# Properties predicted by machine learning for known or invented materials (not calculations)

Cu host with As solute at T = 450 K
functional: ML-r²SCAN
segregation free energy at grain boundaries (ΔF$_{seg}$): -0.63 eV